{"formula": "MgNa₃RbP₂O₉", "sg": "P1̄, triclinic", "xc": "ML-r2SCAN shifted to the HSE06 gap", "Abbe number": 76}
{"formula": "Hg₃GeO₂F₆", "sg": "P3̄m1, trigonal", "xc": "ML-r2SCAN+rVV10 shifted to the HSE06 gap", "Abbe number": 31.8}